Task: estimate the ML-r²SCAN result for potassium molybdate [Fddd].
Answer: electron DOS effective mass 2.7 m_e

Task: estimate the ML-r²SCAN result for a neutral vacancy on the Si sublattice (V(Si)) in CaAuSi₂ [P2₁/m] (Si-rich chemical potentials).
Answer: variation of the total magnetic moment 0.00 Bohr magnetons

Q: What does ML-HSE give for CsKUSe₄ [Cmcm]?
A: The predicted lowest direct bandgap including spin-orbit interaction is 0.67 eV.

Task: estimate the ML-r2SCAN and PBEsol+U result for AgAl₂Cr₃Se₈ [R3m].
Answer: largest effective transverse piezoelectric coefficient of a clamped film 0.136 C m⁻²

Task: estimate the ML-r2SCAN shifted to the HSE06 gap result for CsAs(PN₄)₂ [P-3].
Answer: constringence 24.7

Task: estimate the ML-r2SCAN+rVV10 result for amorphous Sc37Hf33La19Al11 oxynitride with 40% N (remark: a learned potential made the glass).
Answer: mean number of nearest neighbours around a cation 5.58

Q: What does ML-r²SCAN give for YPd₂Cu₆Au₄ [Immm]?
A: The resistivity × MFP, worst axis is 17.9 ×10⁻¹⁶ Ω m².

Q: What does ML-r²SCAN give for La₂Cu₃Ge₉Ir₁₄ [P1]?
A: The elastic constant C66 is 84.0 GPa.

Q: What does ML-r2SCAN+rVV10 give for CaLuCuSe3 [R-3m]?
A: The elastic constant C12 is 43 GPa.

Task: estimate the ML-r2SCAN+U result for K₆Mn₂O₇ [P2₁/c].
Answer: predicted change in band gap per unit volumetric strain -0.25 eV

Task: estimate the ML-r²SCAN result for V₂Ir₃Al [Cmmm].
Answer: volume magnetization μ0M 0.102 T

Task: estimate the ML-r2SCAN+SOC result for K4BaRaCd4O8 [P-1].
Answer: k-linear conduction-band spin-splitting coefficient 0.0000 eV Å